These calculated values have been blurred a little, so none is exact.

Checked the approximate HSE06 pairing energy (> 0 is attractive) for Sr<sub>Hf</sub><sup>+1</sup> + Ti<sub>Hf</sub><sup>0</sup> -> (Sr<sub>Hf</sub>–Ti<sub>Hf</sub>)<sup>+1</sup> for a pair made of a Sr dopant on a Hf site and a Ti dopant on a Hf site in ferroelectric orthorhombic hafnium(IV) oxide (remark: the host may rearrange around Sr_Hf–Ti_Hf(+1); the host may rearrange around Sr_Hf(+1)) and got about 0.8 eV.
Note that the approximate r2SCAN energy for Si-site substitution in the sixth atomic plane of Si with respect to the main interfacial site for C in place of Ge or Si at the interface of Si0.75Ge0.25 on Si(001) (1.69×10¹⁴ per cm²) (remark: the alloy is an ordered stand-in) is about 0.06 eV.
Approximate r2SCAN predicts the pairing energy (> 0 is attractive) for Al<sub>B</sub><sup>0</sup> + C<sub>B</sub><sup>+1</sup> -> (Al<sub>B</sub>–C<sub>B</sub>)<sup>+1</sup> for a pair made of an Al dopant on a B site and a C dopant on a B site in h-boron nitride (P6<sub>3</sub>/mmc) to be about 0.6 eV.
The entry for the Si<sub>0.75</sub>Ge<sub>0.25</sub>/Si(001) heterojunction with Te on an interfacial Ge or Si site (0.84×10¹⁴ cm⁻²) (remark: the alloy is an ordered stand-in) records the approximate r2SCAN segregation energy from bulk Si<sub>0.75</sub>Ge<sub>0.25</sub> as 0.11 eV.
Question: For a pair made of an Al dopant on a Sc site and a Sc vacancy in cubic scandium sesquioxide (Ia-3), what is the metastable (−2/−3) triple acceptor level above the valence band in approximate HSE06? Answer: about 1.94 eV.
What does approximate r2SCAN+rVV10 give for the unrelaxed separation energy per unit area of monolayer MoSe2 on Ni(111)? about 1.6 J m⁻².
[approximate r2SCAN] The grain-boundary segregation free energy ΔG<sub>seg</sub> for the Al host with Ta solute at T = 650 K is about 0.02 eV.
Going by approximate r2SCAN, the pairing energy (> 0 is attractive) for Cu<sub>Ga</sub><sup>-1</sup> + H<sub>i</sub><sup>+1</sup> -> (Cu<sub>Ga</sub>–H<sub>i</sub>)<sup>0</sup> for a pair made of a Cu dopant on a Ga site and an interstitial H atom in GaAs (gallium monoarsenide) should be 1.2 eV.
For the (0/−2) transition level above the valence band of a pair made of a C dopant on a B site and a S dopant on a N site in cubic boron nitride (remark: C_B–S_N(0) can rearrange into a lower defect; C_B–S_N(-2) can rearrange into a lower defect; C_B–S_N(-2) has rearranged away from the named sites; C_B–S_N can rearrange into a lower defect), approximate PBE0 yields about 5.90 eV.
Turning to a pair made of a S dopant on an O site and an interstitial Cu atom in baddeleyite-type hafnium(IV) oxide (remark: a level of S_O–Cu_i may be missing), the approximate HSE06 metastable (0/−1) acceptor level below the conduction band amounts to 0.48 eV.
Q: What is the approximate HSE06 with spin–orbit coupling valence-band edge of the first layer above that of the second layer for the interface of In<sub>0.625</sub>Al<sub>0.375</sub>As<sub>0.875</sub>Sb<sub>0.125</sub> with Al<sub>0.5</sub>Ga<sub>0.5</sub>As<sub>0.5</sub>Sb<sub>0.5</sub>, pseudomorphic on InAs(001)? A: about -0.46 eV.
